# Predictions of a model fitted to DFT for real and hypothetical materials (not first-principles results)

With ML-r²SCAN, we obtain for the (011) surface plane of orthorhombic HfGeTe3 (space group #62) a γ_surf of 0.07 J/m².